formula  symmetry  method  remark  result
hexagonal Re(10-10) on ε-GaSe(0001), lattice match 2  -  ML-r²SCAN+rVV10 with HSE06 band edges  this method failed a lab check  electron barrier 0.69 eV
monoclinic ordered Hf0.25Ti0.75CuNiPt  Cm  ML-r2SCAN meta-GGA  -  resistivity at 300 K 26.3 μΩ cm
orthorhombic Pb3O4(100)/orthorhombic Bi2O2S(110) interface  -  ML-r²SCAN+rVV10 with HSE06 band edges  -  valence offset (film less substrate) -0.78 eV
orthorhombic Rh20Cr6Zn5Mn9  Pmmm  ML-r2SCAN meta-GGA  -  shear modulus 91 GPa
tetragonal ordered Cs0.5Rb0.5ScO2  P4mm  ML-r²SCAN+rVV10  -  electron effective mass 0.63 m_e
amorphous 53.6MgO–31.7TiO2–9.3Ta2O5–5.5SiO2 (mol%)  -  ML-r2SCAN meta-GGA  a learned potential made the glass  estimated gap with tail states 3.33 eV
triclinic Sn2K4Te6S  P-1  ML-HSE06 hybrid DFT  -  estimated band gap 1.70 eV
tetragonal AlGa10ZnZr4  P4mm  ML-r²SCAN+rVV10  -  shear modulus 80 GPa